Values estimated by a neural network for possibly hypothetical materials (not first-principles results)

ML-HSE06 run on Cs8SnN4 (Fd-3m) finished: predicted least direct gap = 1.15 eV
ML-r2SCAN run on Ba2PuIrO6 (Fm-3m) finished: interband ε2 (0.75 eV) = 2.26
ML-r2SCAN run on HgPtTeO6 (P-31c) finished: elastic constant (C13) = 87 GPa
ML-r2SCAN run on Cs2KGdF6 (I4/m) finished: distance to the next valence band of its spin = 0.000 eV
ML-r²SCAN+U run on SrCaSi2F12 (Cmc21) finished: elastic constant (C33) = 103 GPa
ML-r2SCAN run on CaLa2O2 (I4/mmm) finished: mean sound speed = 2.34 km/s
ML-r2SCAN run on Ge2O3F2 (P-1) finished: isochoric specific heat at 298 K = 0.550 J/(g K)
ML-r2SCAN run on CaLaCoPtO6 (Cc) finished: density = 7.52 g/cm³
ML-HSE06 run on Na2BeSiSe4 (I-42m) finished: predicted least direct gap with spin-orbit coupling = 3.02 eV
ML-r2SCAN run on Mg3Zr2Zn3Ir (P2/m) finished: reflectance (650 nm) = 59.0 %
ML-r²SCAN+rVV10 with HSE06 band edges run on hexagonal BN (0001) on top of BaZrO3 (110) finished: conduction offset (film less substrate) = 1.81 eV
ML-r2SCAN run on In6MoW2O18 (P2/m) finished: isochoric specific heat at 298 K = 0.357 J/(g K)
ML-r²SCAN+rVV10 shifted to the HSE06 gap run on KPdPS4 (P42/mnm) finished: refractive index at 589 nm (across c) = 2.16
ML-r²SCAN + SOC run on GeIn2Cl4 (C2/m) finished: valence spin splitting = 0.00 meV
ML-r2SCAN run on La2Au3Mn6 (P-62m) finished: daylight through a 10 nm film = 29.3 %
ML-r2SCAN run on Ta2TiSi5Po (P321) finished: permittivity at 633 nm (ε2) = 19.5